Machine-learning estimates, not calculations

## C2/m TaSb2(20-1) on Fd-3m PrMg2(110)
estimated r2SCAN+rVV10 results
work of separation: 2.1 J/m²

## Pm-3m ScPt(110) on Pna2_1 CdP2(100)
estimated r2SCAN+rVV10 results
remark: this method failed a lab check: work of separation
work of separation: 1.43 J/m²

## I4/mmm WSi2(101) on Pnma BaI2(101)
estimated r2SCAN+rVV10 results
remark: this method failed a lab check: work of separation
work of separation: 0.49 J/m²

## Al3Sc(111) coating on YPO4(100)
estimated r2SCAN+rVV10 results
remark: this method failed a lab check: a work of adhesion's change between two substrates
work of separation: 0.84 J/m²

## P63/mmc Ti2AlC(0001) on I-4 Cu2ZnSnS4(100)
estimated r2SCAN+rVV10 results
remark: this method failed a lab check: work of separation
work of separation: 3.28 J/m²

## Pnma BaCu2Se2(100) on P-6m2 InSe(0001)
estimated r2SCAN+rVV10 results
work of separation: 0.53 J/m²

## P63/mmc Hf2S(0001) on I4/mmm Gd2BiO2(101)
estimated r2SCAN+rVV10 results
work of separation: 3.01 J/m²

## Pm-3m YbPd(110) on R-3m CuAlO2(01-12)
estimated r2SCAN+rVV10 results
remark: this method failed a lab check: work of separation
work of separation: 1.36 J/m²

## P2_1/c Pd7Se2(001) on P6_3/mmc Ti2GaN(0001)
estimated r2SCAN+rVV10 results
work of separation: 4.33 J/m²

## P6_3/mmc Zr2InN(0001) on I4/mcm Nb5Si3(110)
estimated r2SCAN+rVV10 results
work of separation: 3.82 J/m²

## P6/mmm YB2(10-10) on Pnma PdSi(101)
estimated r2SCAN+rVV10 results
work of separation: 3.23 J/m²

## P2/c InNbO4(010) on P-1 CaGe2O5(010)
estimated r2SCAN+rVV10 results
work of separation: 1.12 J/m²